Estimated by a model fitted to DFT

When Cl substituting for Si as a nearest neighbour of substitutional Te on the Si site in diamond cubic Si is calculated with surrogate HSE06 (remark: shallow levels aren't counted), the +1/0 level, VBM-referenced is 1.03 eV.
We ran estimated HSE06 on Cl on N's site next to a vacancy of B in cubic BN (remark: shallow levels aren't counted) and found that its (0/-1) level measured from the valence band maximum is 3.36 eV.